Machine-learning estimates, not calculations

When an ErMg (110)/TiAl (001) stack is calculated with ML-estimated r²SCAN+rVV10, the interfacial work of separation is 2.96 J/m².
When a RbErO2 (0001)/MgBr2 (0001) stack is calculated with ML-estimated r²SCAN+rVV10, the interfacial work of separation is 0.19 J/m².